Estimates, from a fitted model

# ML-estimated fundamental band gap [eV]; ML-estimated compression modulus [GPa]
Na2LiPO4 6.75, 55
ZnAs0.7P1.3 1.58, 59
Na2Zn3P4O14 5.81, 48.4
Rb0.6Na0.4InI4O12 4.15, 28.1
Tl2GeS3 (space group Cc) 2.10, 20.5
Zr0.85Pt0.15Se2 0.71, 41.3
La4S3O4 2.79, 89
GdNiO4 1.38, 142
LiCe2Sb7Zn7 0.20, 55
CaPd0.8Co0.2SF 1.28, 82
VAg3Se4 1.06, 23.9
Ba0.08Mn0.92Te0.55Se0.35S0.1 1.57, 38.7
Na2Ag2SiSe4 2.35, 33.5
AgAl0.87Ga0.13Te2 2.06, 43.4
NaNd2SbO6 4.16, 112
Cs2La2Sb2Se9 1.62, 20.6
GePb3S5 1.79, 30.4
V0.75Ge0.25O 0.18, 167
Fe2GdO4F 2.16, 145
Sn4P4Ru (space group P1) 0.83, 80
BaSiLi2S4 (space group I-42m) 4.23, 45.5
Ge19B14Te15 1.19, 33.8
Ge0.25Si0.75C 2.87, 216
AgSb0.15Ga0.85P2Se6 1.80, 32.4